Properties predicted by machine learning for real and hypothetical materials (not calculations):

Crystal	Symmetry	Method	mh* [m0]
KNa7Bi8S16	No. 2	ML-r2SCAN+rVV10	1.00